Approximate values from a learned model for possibly hypothetical materials.

Formula; Symmetry; System; Method; Formation energy of a close antisite pair [eV]
Ti₃W₂B₄; Immm; Ti/W site exchange, charge: 0; ML-r²SCAN; 0.07